Wherever a method is named below, the value is a machine-learned estimate of what it would give, not a calculation or measurement. Some random noise has been added.

System: a defect pair of W in an interstitial position and B at the Si position in zinc-blende Si0.5Ge0.5 (F-43m, No. 216, ordered alloy phase); functional: estimated hybrid DFT (HSE06); binding energy for neutral defects (isolated defects minus complex): 1.5 eV.
For the interface segregation energy (lowest-energy interface site minus semiconductor bulk site) of the Ni2Si/Ge(111) heterointerface hosting the O_i defect (remark: an idealized interface), estimated DFT (r2SCAN) yields about -0.5 eV.
If you need the segregation energy (best interface site versus semiconductor bulk, negative values favour pile-up) for one aluminum atom in place of a host Si atom where Cr meets Si(100) (remark: an idealized interface), estimated DFT (r2SCAN) gives about -1.29 eV.
Turning to the Tl(0001)/ZrC(001) (rock salt type) interface with 6.6 sulfur atoms per square nanometre (remark: this method has passed no lab check, and failed one on pairs that react), the estimated r2SCAN+rVV10 relaxed film-substrate work of separation amounts to 0.4 J/m2.
The estimated hybrid DFT (HSE06) data give the E$_b$ (neutral pair from neutral constituents, > 0 is attractive) for an interstitial Mo atom neighboring Ta at a substitutional site (Mo$_\text{i}$–Ta$_\text{Ge}$) in Ge as 1.5 eV.
With exchange and correlation described by estimated hybrid DFT (HSE06), the pairing energy (neutral defects, energy cost of separating the pair) for a silicon–tellurium defect pair (Si$_\text{In}$–Te$_\text{O}$) in bixbyite indium sesquioxide is 0.51 eV.
The estimated DFT (r2SCAN) relaxed work of separation (impurity left on the energetically preferred surface) for Sb(0001) deposited over chlorine at a dose of 1.3e15 cm^-2 on NiGe(011) (MnP type) (remark: not checked against measurements) is about 0.6 J/m2.
If you need the complex binding energy for neutral defects (positive means attraction) for Cr on Zr's site next to Te on O's site in ZrSiO4 (I41/amd), estimated hybrid DFT (HSE06) gives 2.76 eV.
We consider the Cr(110)/Ta2O5(111) (B-type pentoxide type) stack with 5.0e14 atoms/cm² of chlorine between the layers (remark: not checked against measurements), for which the estimated DFT (r2SCAN) separation energy per unit area (after relaxation, impurity kept on the side that minimizes the energy) is 0.2 J/m2.
The value we adopt for the estimated hybrid DFT (HSE06) binding energy (positive if they attract) (between neutral defects) of a vacancy of B next to Pd on B's site in BN (F-43m) is 3.6 eV.
Estimated segregation energy for an extra platinum atom between lattice sites in the interfacial region of YC2/Si(110) (remark: an idealized interface) (estimated DFT (r2SCAN)): -2.92 eV.
